Estimates from a network trained on simulations.

formula; method; result
I41/amd BaCu2O2(001) on F-43m BP(100); ML-r2SCAN+rVV10 with HSE06 band edges; valence-band edge of BaCu2O2 above that of BP -0.9 eV
P-3m1 Ba3MgNb2O9(01-11) on Pnnm FeP2(101); ML-r2SCAN+rVV10 with HSE06 band edges; valence-band edge of Ba3MgNb2O9 above that of FeP2 -2.4 eV
MgO(100)/MgTe2(100) interface; ML-r2SCAN+rVV10 with HSE06 band edges; valence-band edge of MgO above that of MgTe2 -0.9 eV
BaAgSb(0001)/TiO2(101) [I41/amd] interface; ML-r2SCAN+rVV10 with HSE06 band edges; valence-band edge of BaAgSb above that of TiO2 3.6 eV
Ba2PdF6(100)/BaPdS2(010) interface, fit 2; ML-r2SCAN+rVV10 with HSE06 band edges; valence-band edge of Ba2PdF6 above that of BaPdS2 -2.3 eV
La2Hf2O7(110)/BaMg2Sb2(10-11) interface; ML-r2SCAN+rVV10 with HSE06 band edges; valence-band edge of La2Hf2O7 above that of BaMg2Sb2 -3.6 eV
RuAl2(101)/Si(111) interface, fit 3; ML-r2SCAN+rVV10 with HSE06 band edges; valence-band edge of RuAl2 above that of Si 0.8 eV
ScAlN2(010) [wurtzite (10-10)]/V2O5(001) interface; ML-r2SCAN+rVV10 with HSE06 band edges; valence-band edge of ScAlN2 above that of V2O5 1.6 eV
Cu2S(100)/Ge2As2Te5(0001) interface; ML-r2SCAN+rVV10 with HSE06 band edges; valence-band edge of Cu2S above that of Ge2As2Te5 -0.4 eV
GaBO3(10-14)/Sc2Se3(001) interface; ML-r2SCAN+rVV10 with HSE06 band edges; valence-band edge of GaBO3 above that of Sc2Se3 -3.7 eV
LaOS(110)/PtP2(100) interface; ML-r2SCAN+rVV10 with HSE06 band edges; valence-band edge of LaOS above that of PtP2 0.5 eV
R-3m AgScO2(0001) on Fdd2 PdF4(100), fit 2; ML-r2SCAN+rVV10 with HSE06 band edges; valence-band edge of AgScO2 above that of PdF4 1.4 eV